Neural-network predictions for real and hypothetical materials

We ran ML-r2SCAN on amorphous Y39La38Si23 oxynitride with 26% N (remark: a learned potential made the glass) and found that its formation energy E_f is -2.94 eV atom⁻¹. We ran ML-r2SCAN on amorphous 90.4SiO2·6.4Al2O3·3.2TiO2 (remark: a learned potential made the glass) and found that its formation energy E_f is -2.94 eV atom⁻¹. When amorphous Ge17As31Ga11Se26S15 is calculated with ML-r2SCAN+D3 (remark: a learned potential made the glass), the formation energy E_f is -0.18 eV atom⁻¹. When a-As54S46 is calculated with ML-r2SCAN+D3 (remark: a learned potential made the glass), the formation energy E_f is -0.01 eV atom⁻¹. We ran ML-r2SCAN on amorphous 66.7SiO2·19SrO·5.8Ta2O5·8.5TiO2 (remark: a learned potential made the glass) and found that its formation energy E_f is -3.03 eV atom⁻¹. We ran ML-r2SCAN on a-Si0.76Al0.24O1.637N0.162 (remark: a learned potential made the glass) and found that its formation energy E_f is -2.74 eV atom⁻¹. When amorphous Si36Y34La30 oxynitride with 10% N is calculated with ML-r2SCAN (remark: a learned potential made the glass), the formation energy E_f is -3.29 eV atom⁻¹. We ran ML-r2SCAN on amorphous 43.9Al2O3·28.8SiO2·27.3MgO (remark: a learned potential made the glass) and found that its formation energy E_f is -3.04 eV atom⁻¹. When a-Ge7As12S81 is calculated with ML-r2SCAN+D3 (remark: a learned potential made the glass), the formation energy E_f is -0.04 eV atom⁻¹. We ran ML-r2SCAN on amorphous S54Cr46 oxide (remark: a learned potential made the glass) and found that its formation energy E_f is -2.00 eV atom⁻¹. We ran ML-r2SCAN+D3 on a-Ge74Si11As15 (remark: a learned potential made the glass) and found that its formation energy E_f is -0.14 eV atom⁻¹. When amorphous As54Sr46 oxide is calculated with ML-r2SCAN (remark: a learned potential made the glass), the formation energy E_f is -2.49 eV atom⁻¹. When amorphous Si63Al25Ti12 oxynitride with 28% N is calculated with ML-r2SCAN (remark: a learned potential made the glass), the formation energy E_f is -2.38 eV atom⁻¹. We ran ML-r2SCAN on amorphous Si94Y6 oxynitride with 14% N (remark: a learned potential made the glass) and found that its formation energy E_f is -2.64 eV atom⁻¹. We ran ML-r2SCAN on amorphous As71Al29 oxynitride with 22% N (remark: a learned potential made the glass) and found that its formation energy E_f is -1.85 eV atom⁻¹. When amorphous 59.5SiO2·26.6Al2O3·13.9TiO2 is calculated with ML-r2SCAN (remark: a learned potential made the glass), the formation energy E_f is -3.01 eV atom⁻¹.